Surrogate-model predictions for materials that may not exist (not calculations):

We ran ML-RPBE on the (107) facet of TiSb40Ga7 [I4/mmm] and found that its hydrogen adsorption energy calculated with the RPBE functional is 0.03 eV.
When the (111) facet of HgSn2S [Pnma] is calculated with ML-DFT (r2SCAN), the ΔE_S* (r2SCAN) is -0.29 eV.
We ran an ML model of the study of adsorption in HSE06 (starting from r2SCAN's structures) on the (001) surface of BaSr(O2)2 [P-1] and found that its adsorption energy E_ads of OH calculated with the HSE06 hybrid functional is 1.41 eV.
We ran ML-DFT (r2SCAN) on the (116) facet of Ni2Co [I4_1/amd] and found that its ΔE_O* (r2SCAN) is -0.13 eV.
When the (201) facet of AlTi3N [P4/mbm] is calculated with ML-RPBE, the hydrogen adsorption energy calculated with the RPBE functional is -1.00 eV.
When the (110) facet of Ag3NiFe3Al12 [Immm] is calculated with ML-DFT (r2SCAN), the ΔE_H* (r2SCAN) is -0.49 eV.
We ran ML-RPBE on the (11-20) facet of Fe8MnY3 [R3m] and found that its hydrogen adsorption energy calculated with the RPBE functional is -0.69 eV.
We ran ML-RPBE on the (10-11) facet of Li3Te2 [R32] and found that its sulfur adsorption energy calculated with the RPBE functional is 0.19 eV.